Estimates, from a fitted model

ML-estimated highest optical phonon frequency [cm⁻¹]:
CsNiS5 is 509
NbGeSe is 290
Na₂ReH₉ is 1998
Ba₃Zn₄Hg₂WO₁₂ is 783
ScFe₃(BO₃)₄ is 1300
SmSrSe₃ is 209
LuIr₂NO₄ [P4/mmm] is 838
RbPF₆ is 849
RbDy(SiO3)2 is 1079
CrSnI₃O₁₀ is 819
Sr6Sc3Cr2O17 is 794
Ba₂AsCl is 173
Ca2HfW0.4Mo0.6O6 is 807
GaBAs2 is 635
Sr₂MnSbO₆ is 727
BaCoF₅ is 621
Ag₂PdC₂ is 1255
BiZrTe is 192
SrMgAl2O8 is 940
LaNiPb₃ is 179
ZnGeSb2 is 237
Sr2HClO6 is 2233
CsCSO [Pnma] is 1832
K₂WSe₄ is 332
LaBeSi is 543
Li₂PtBr₄ is 317
Ta₆Cu₁₁O₂₆ is 836
H₆O₂F₄ is 2601
Al₀.₁₀₂Sn₀.₀₁₈Ga₀.₃₈In₀.₅P is 415
BeSnSb₂ is 500
GaV₄P₈ is 480
Mn3Te4 is 192